crystal	symmetry	case	method	remark	result
interface of KNbO₃ with Ba₀.₅Pb₀.₅TiO₃ (substrate: Ba₀.₅Pb₀.₅SnO₃(001))	-	-	an ML model of a dielectric-dependent hybrid + SOC	this method failed a lab check	hole barrier from the first layer into the second -0.3 eV
MgZnPF(100) slab	P4/nmm	-	ML-r2SCAN	-	surface energy 0.7 J/m²
TaNb₄Cu₄Si₄	I4/m	-	ML-r2SCAN	-	bulk modulus 197 GPa
K₂AgGaCl₆	P1	-	ML-HSE06	-	electronic permittivity 2.8
monolayer ZrSe₃/Rh(111)	-	-	ML-r2SCAN+rVV10	-	unrelaxed work of separation 2.2 J/m²
ordered Ga₀.₈₇₅Al₀.₁₂₅P	F4̄3m	Si replacing Al	ML-r2SCAN with HSE06 band edges	further charges may be stable	transition level above valence band (0/-1) 2.3 eV
ZnInAlS₄	R3m	-	ML-r2SCAN+rVV10	-	mean electron mass 0.27 electron masses
Ti3P-type Ta₃Ge	-	Va_Ta migration, path: the easiest	ML-r2SCAN on a learned potential's paths	-	migration barrier 2.2 eV
MnRuZn	P21/m	-	ML-r2SCAN	-	estimated band gap 0.0 eV
amorphous Pb33Te46Se21	-	-	ML-r2SCAN with HSE06's shift	a learned potential made the glass; this method failed a lab check	estimated Tauc gap 0.8 eV
SrSi₆N₈	Imm2	O replacing N	ML-r2SCAN with HSE06 band edges	further charges may be stable	transition level above valence band (+1/0) 4.0 eV
Pt3Sn(111) on Nb2O5(111) (B-type pentoxide structure)	-	-	ML-r2SCAN+rVV10 with HSE06 band edges	-	electron barrier 0.9 eV
Cs3NaV2O7	C2/m	-	ML-r2SCAN	-	mean electron mass 8 electron masses
amorphous Al₀.₆Nb₀.₄O₁.₉ on a monolayer WSe₂ substrate	-	-	ML-r2SCAN with hybrid band edges	a learned potential made the glass; this method failed a lab check	electron barrier 0.3 eV
ScPd₂P₂	I4/mmm	-	ML-r2SCAN	without LO-TO splitting	top optical phonon 469 cm⁻¹
Pd₁₃Ag₅(112̄) slab	C2/m	-	ML-RPBE	-	adsorption energy of CO by RPBE -1.7 eV
Zn₆FeCO₉	P6₃/mmc	-	ML-r2SCAN+U	-	estimated band gap 0.7 eV
Sn₂GeSiSb₄	I4̄	-	ML-r2SCAN+rVV10	-	bulk modulus 43 GPa
crystalline Au₃W on top of amorphous Al₂O₃	-	-	ML-r2SCAN	a learned potential made the glass	unrelaxed work of separation 1.2 J/m²
La₂MgNi₄Fe₃	P2₁/m	-	ML-r2SCAN	-	estimated band gap 0.0 eV
P212121 GeF2(011) on R-3m Sb2Te2Se(0001), fit 2	-	-	ML-r2SCAN+rVV10 with HSE06 band edges	-	valence offset (film less substrate) -2.3 eV
NiTa3S6	P6322	(20-21) surface	ML-RPBE	-	adsorption energy of CO by RPBE -1.4 eV
a-SiYOxNy (Si:Y = 59:41, O:N = 68:32)	-	-	an ML model of a learned potential	-	density 3.8 g/cm³
Mg0.0625Cd0.125Zn0.8125O/In0.1875Ga0.8125N on AlN(0001)	-	-	ML-HSE06 + SOC	this method failed a lab check	electron barrier from the first layer into the second 0.0 eV
Ca₂Sb₂O₅	P2₁/m	-	ML-HSE06	-	estimated band gap 3.0 eV
SrTl₃Sb₃Pb₃S₁₀	Fm3̄	-	ML-r2SCAN+rVV10	-	shear modulus 17 GPa
BaMg₂I₆(101̄1) slab	P3̄1m	-	ML-r2SCAN	-	ionization potential 6.6 eV
interface of Hg₀.₃₇₅Mg₀.₆₂₅Se₀.₀₆₂₅Te₀.₉₃₇₅ with Cd₀.₅₆₂₅Mg₀.₄₃₇₅Te (substrate: CdTe(001))	-	-	ML-HSE06 + SOC	this method failed a lab check	electron barrier from the first layer into the second 0.5 eV
Sr2CoTiO6	Fm-3m	-	ML-r2SCAN+U	-	bulk modulus 186 GPa
Sb2Se3	C2/m	Br on Se's site	ML-r2SCAN+rVV10 with HSE06 band edges	further charges may be stable	transition level above valence band (+1/0) 0.8 eV
La₂Be₃SiB₄O₁₄	P1	-	ML-r2SCAN	-	electronic permittivity by r2SCAN 3.4
CaBi₂O₄	C2/c	H replacing O	ML-HSE06	further charges may be stable	transition level above valence band (0/-1) 3.2 eV